Estimated by a model fitted to DFT

Calculations on migration of interstitial Ru in BAs (F-43m) (zinc-blende, charge 0) with surrogate r2SCAN yield a migration barrier of 1.76 eV.

Calculations on the -2 state of substitutional Ca on the Si sublattice diffusing with a Si vacancy in SiC (4H) with estimated r2SCAN yield a long-range migration barrier of 3.9 eV.

Calculations on zirconium migration by the interstitial mechanism in Si (Fd-3m) (diamond-cubic, charge +2) with ML-HSE06 yield a migration enthalpy of 1.77 eV.

Calculations on Ar_int [0] in Hf0.5Zr0.5O2 in hafnia's polar orthorhombic form, with Hf and Zr in alternate (001) planes with estimated HSE06 yield a long-range migration barrier of 1.53 eV.

Calculations on C on O moving with a neighbouring V_O with charge -2 in SnO (P4/nmm) (tetragonal) with ML-r2SCAN yield a kinetic barrier to long-range diffusion of 2.04 eV.

With ML-predicted HSE06, we obtain for Bi(i) in charge state +1 in Al2O3 (θ-phase) a hopping barrier for long-range diffusion of 0.91 eV.

Calculations on interstitial Pd [0] in BeO (P63mc) (wurtzite) with estimated r2SCAN yield an activation energy for migration of 0.66 eV.

With ML-HSE06, we obtain for Mo on interstitial sites [0] in bixbyite Sc2O3 a hopping barrier for long-range diffusion of 1.9 eV.

With ML-estimated r2SCAN, we obtain for the Sn interstitial in the +1 charge state in germanium a rate-limiting migration barrier of 1.05 eV.

With surrogate r2SCAN, we obtain for interstitially diffusing Ta carrying total charge +2 in In2O3 (bixbyite) a rate-limiting migration barrier of 1.86 eV.

With ML-r2SCAN, we obtain for migration of interstitial Ga in ZnO (P63mc) (wurtzite, charge +1) an energy barrier for diffusion (excluding formation) of 0.71 eV.

With ML-estimated r2SCAN, we obtain for vacancy-mediated Ga_Pt (V_Pt partner) in Pt (fcc) an energy barrier for diffusion (excluding formation) of 1.04 eV.

Calculations on the -5 state of Na_Ga with a neighbouring V_Ga in wurtzite GaN with ML-r2SCAN yield an activation energy for migration of 2.25 eV.

With ML-predicted r2SCAN, we obtain for the 0 state of the Ar interstitial in Y2O3 (Ia-3) (bixbyite) an activation energy for migration of 1.31 eV.

Calculations on the O_C-V_C pair, q = +2 in diamond with ML-estimated r2SCAN yield a hopping barrier for long-range diffusion of 6.4 eV.

With ML-r2SCAN, we obtain for the +2 state of Ti on interstitial sites in ZnS (F-43m) (zinc-blende) a migration barrier of 1.2 eV.

With ML-estimated r2SCAN, we obtain for the B_N–V_N complex in TaN (P-6m2) (WC-type) a migration barrier of 4.49 eV.

Calculations on the +1 state of interstitial K atoms in bulk hexagonal BN with ML-predicted r2SCAN yield a long-range migration barrier of 0.28 eV.

Calculations on Y migration by the vacancy mechanism in CdTe (F-43m) (zinc-blende, on Cd's site, paired with a vacancy of Cd, charge -1) with estimated r2SCAN yield an energy barrier for diffusion (excluding formation) of 1.28 eV.

With ML-predicted HSE06, we obtain for Al(i) with charge +3 in ZrO2 (monoclinic) a migration barrier of 2.25 eV.

Calculations on Nb interstitial [+4] in GeO2 (α-quartz) with ML-estimated r2SCAN yield a migration barrier of 1.14 eV.

Calculations on Ta on the Ga site paired with a Ga vacancy, q = -2 in zinc-blende GaSb with ML-predicted HSE06 yield a migration barrier of 1.94 eV.

With ML-estimated r2SCAN, we obtain for interstitial S diffusion in ZrSiO4 (I41/amd) (zircon-type, charge +2) a long-range migration barrier of 1.39 eV.

With estimated r2SCAN, we obtain for the Se_O–V_O complex in the +2 charge state in hafnon, HfSiO4 a migration barrier of 2.74 eV.